Wherever a method is named below, the value is a machine-learned estimate of what it would give, not a calculation or measurement. Some random noise has been added.

ML-predicted r2SCAN+rVV10 puts the relaxed work of separation (cost per unit area of detaching the film, with the impurity on the more favourable face) for Cu(001) deposited over B at a coverage of 2/3 ML on YOF(0001) (rhombohedral oxyfluoride structure) (remark: this method failed a lab check: a work of adhesion's change between two substrates) at about 0.3 J/m2.
For the 1NN complex of Se substituting for O with the Li interstitial in InGaZnO4 (P2/m), the defect binding energy (pair and separate parts all uncharged, positive means bound) at the ML-predicted HSE06 level of theory is -0.75 eV.
Checked the ML-predicted HSE06 pair binding energy for the In vacancy in the first coordination shell of vanadium on the In sublattice in crystalline InGaZnO4, with Ga and Zn ordered in rows (remark: all defects neutral) and got about 4.26 eV.
The ML-predicted r2SCAN+rVV10 result for the work of separation after relaxation of the Rh(001)/fluorite-type ThO2(111) junction incorporating B at a dose of 7.4e14 cm^-2 (remark: this method failed a lab check: a work of adhesion's change between two substrates) is 1.85 J/m².
For the energy of segregation (dopant at the optimal interface site minus dopant in the semiconductor) for an extra Ag atom between lattice sites where ZrSi meets Ge(001) (remark: an idealized interface), the ML-predicted r2SCAN value is -2.5 eV.
Within ML-predicted r2SCAN, the segregation energy per atom (most stable interface position minus a position inside the semiconductor) for N on the Si sublattice at the interface that Si(001) forms with Co (hcp) (remark: an idealized interface) comes to -2.28 eV.
For the segregation energy (minimum dopant energy over interface sites minus its energy within the semiconductor) for Be substituting for Si at an interface site in the ZrGe2/Si(001) stack (remark: an idealized interface), the ML-predicted r2SCAN value is about -1.5 eV.
For the nearest-neighbour configuration of a single Ce vacancy and a single Si atom replacing Ce in CeO2, the pair binding energy (energy of the isolated neutral defects minus that of the neutral pair) at the ML-predicted HSE06 level of theory is about 2.3 eV.
What does ML-predicted r2SCAN give for the bulk-to-interface transfer energy (dopant energy at the best interface site minus that in the semiconductor) of B at an interstitial site sitting between the Sb film and the Si(001) surface (remark: an idealized interface)? -2.1 eV.
The entry for In(101) on Ti5Si3(10-10) (Mn5Si3 structure) with 8.8 atoms of C per square nanometre trapped beneath the film (remark: this method has passed no lab check, and failed one on pairs that react) records the ML-predicted r2SCAN+rVV10 relaxed separation work (lower of the values for leaving the impurity on the film or on the substrate) as about 0.5 J/m².
